Compound & Space group & System & Theory & E$_{vac}$ − E$_F$ [eV] \\
\hline
Sn$_6$RhSr$_2$ & P6$_3$/mcm & (10$\bar{1}$1) facet & ML-PBEsol & 3.75 \\